# Learned estimates of DFT results for real and hypothetical materials (not calculations)

[ML-r2SCAN+rVV10 with HSE06 band edges] Tb (0001)/SrCuAs (0001) stack (remark: this method failed a lab check; 4f levels left out): Schottky barrier height for electrons = 0.8 eV
[ML-r2SCAN+rVV10 with HSE06 band edges] WC (10-11)/GdGaO₃ (001) stack (remark: this method failed a lab check; 4f levels left out): Schottky barrier height for electrons = 2.1 eV
[ML-r2SCAN+rVV10 with HSE06 band edges] MoSi₂ (110)/monoclinic HfO₂ (11-1) stack (remark: this method failed a lab check): Schottky barrier height for electrons = 1.8 eV
[ML-r2SCAN+rVV10 with HSE06 band edges] P63/mmc Re(0001) on P42/mnm SnO2(101), fit 2 (remark: this method failed a lab check): Schottky barrier height for electrons = -0.1 eV